Estimates, from a fitted model

# ML-estimated energy gap [eV]; ML-estimated Debye temperature [K]
CsZnSbSe3: 1.86, 150
Cl2Ge4O3 (space group Pbca, orthorhombic): 3.22, 240
KDyO2: 5.75, 400
BCa2O6Sb: 4.28, 540
RbSm0.97Eu0.03Se2: 2.84, 210
LiGdTe3O8: 3.87, 290
Br10Mo3S2Se7 (space group P-1, triclinic): 1.58, 150
H6Ir4PdSe6: 0.95, 210
AgB0.4Ga0.6Te2: 1.67, 180
LiNb0.75Ta0.25Se3: 0.86, 220
NiO6OsSr2: 0.62, 350
Si0.72Ge0.28: 1.03, 510
Mg3Al0.1Ga1.9Sb4 (space group C2/c): 0.89, 230
In2K2S6Sn: 2.57, 200
La1.1Ti0.9O2.28N0.66: 2.44, 470
Ir2S2.88Te0.12: 1.05, 320
Ga5Sb3Te3: 0.94, 230
As0.47P0.53: 0.19, 260
Ba0.92Sr0.08H4Br2O2: 5.96, 220
Bi2O2.4S0.6: 1.94, 210
Ag2GeSSe3Zn: 1.83, 210
YPd0.6Pt0.4Sb: 0.16, 280
MnCdS2 (space group F-43m): 2.92, 230
Ca2MgTe3: 3.17, 240
lithium aluminum disulfide: 4.84, 420
ordered Sn0.5Ge0.5GaTe3: 0.69, 180
Zn2Si0.6Ge0.4O3: 3.94, 420
Cd3Ga2S6 (space group P3m1): 2.86, 240
Rb2SnBr1.13Cl4.87: 3.87, 150
W0.9P0.1Se2 (space group P63/mmc, hexagonal): 1.59, 220
PtSe0.08S1.92: 0.90, 250
Bi5KS8: 1.03, 190